C2/m As2Te3(001) on C2/c BiVO4(010), fit 2 was studied in ML-r2SCAN+rVV10 with HSE06 band edges, where its valence offset (film less substrate) equals 2.60 eV.
Within ML-r2SCAN+rVV10 with HSE06 band edges, I4/mcm Ba3TiS5(001) on Pn-3m SiC2N4(110) is found to have a valence offset (film less substrate) of 1.94 eV.
Within ML-r2SCAN+rVV10 with HSE06 band edges, Pm-3m Sr3BiN(110) on Fm-3m SnTe(100) is found to have a valence offset (film less substrate) of 0.44 eV.
Within ML-r2SCAN+rVV10 with HSE06 band edges, a cubic CsF(100)/orthorhombic KNbO3(010) stack, fit 2 is found to have a valence offset (film less substrate) of -0.68 eV.
Within ML-r2SCAN+rVV10 with HSE06 band edges, Pm-3m CsAu(110) on Cmcm Ta3N5(001) is found to have a valence offset (film less substrate) of 0.68 eV.
a cubic SiC2N4(110)/cubic TaRuSb(110) stack was studied in ML-r2SCAN+rVV10 with HSE06 band edges, where its valence offset (film less substrate) equals -2.17 eV.
Within ML-r2SCAN+rVV10 with HSE06 band edges, Pnma YFeO3(110) on Pm-3m CsHgF3(110) is found to have a valence offset (film less substrate) of 0.69 eV.
Within ML-r2SCAN+rVV10 with HSE06 band edges, a 6H SiC(10-10)/cubic BeS(110) stack is found to have a valence offset (film less substrate) of 0.59 eV.